ML estimates for possibly hypothetical materials.

Q: What does ML-DFT (r2SCAN) give for ZnTi$_{4}$Se$_{8}$ [R$\bar{3}$m, no. 166]?
A: The bulk modulus K is 46.6 GPa.